Estimated by a model fitted to DFT

Calculations on I4/mmm In(101) on Pbam Pb3O4(110) with estimated r2SCAN+rVV10 (remark: this method failed a lab check: work of separation) yield a work of interfacial separation of 0.82 J m-2. Calculations on Ir2Si(001) (Pnma) on a MoGe2(001) (Pnma) substrate with estimated r2SCAN+rVV10 yield a work of interfacial separation of 3.55 J m-2. Calculations on TiGa3(001) (I4/mmm) on a Nd(0001) (P6_3/mmc) substrate with estimated r2SCAN+rVV10 yield a work of interfacial separation of 2.67 J m-2. Calculations on Pnma NiSi(001) on P21/m TaS3(10-1) with estimated r2SCAN+rVV10 yield a work of interfacial separation of 1.15 J m-2. With estimated r2SCAN+rVV10, we obtain for NbP(001) (I4_1md) on an YZn(100) (Pm-3m) substrate a work of interfacial separation of 3.5 J m-2. With estimated r2SCAN+rVV10, we obtain for Co2FeAl(110) (Fm-3m) on a Zr(0001) (P6_3/mmc) substrate a work of interfacial separation of 4.21 J m-2. With estimated r2SCAN+rVV10, we obtain for Bi(0001) (R-3m) on a Nb4O5(101) (P4_2/nmc) substrate a work of interfacial separation of 1.1 J m-2. With estimated r2SCAN+rVV10, we obtain for an Ir(111) coating on Sn-ended CaSnO3(010) (remark: this method failed a lab check: a work of adhesion's change between two substrates) a work of separation (WoS) of 2.04 J m-2.